# Approximate values from a learned model for real and hypothetical materials

Q: What does ML-r²SCAN give for Li4Ca2P5BrN8 in R-3m?
A: The effective hole mass is 1.34 m_e.

Task: estimate the ML-r²SCAN result for a neutral vacant N site in Ge₂Mn₂N₃ in C2/m, No. 12 (N-rich conditions).
Answer: formation energy E_f 0.93 eV